Machine-learning estimates, not calculations

[ML-HSE06] cubic Sc2O3 (space group Ia-3), bromine atom occupying an oxygen site paired with gallium replacing an oxygen atom (remark: shallow levels aren't counted): thermodynamic charge transition level (+4/+2) from the valence band = 2.51 eV